Machine-learning estimates for materials that may not exist.

At the ML-HSE06 level, a missing Zn atom (v_{Zn}) in Lu2 Te4 Zn1 in I-4, No. 82 (remark: further charges may be stable) shows a transition level above valence band (0/-1) of 0.16 eV.
According to ML-r2SCAN with HSE06 band edges, a missing Ag atom (v_{Ag}) in Ag1 Mn1 P1 in Pnma, No. 62 (remark: further charges may be stable) has a transition level above valence band (0/-1) of 0.04 eV.